Surrogate-model predictions

* cementite-type Cr3C (001)/face-centered cubic Rh (100) junction: surrogate r²SCAN+rVV10 interfacial work of separation 6 J/m²
* tetragonal Ti5Si4 (001)/cubic Ag2O (100) junction: surrogate r²SCAN+rVV10 (remark: this method failed a lab check: work of separation) interfacial work of separation 4.9 J/m²
* tetragonal AgInS2 (101)/cubic GaSb (100) junction: surrogate r²SCAN+rVV10 interfacial work of separation 0.8 J/m²
* cubic LiBr (100)/cubic Mg2Sn (110) junction: surrogate r²SCAN+rVV10 interfacial work of separation 0.3 J/m²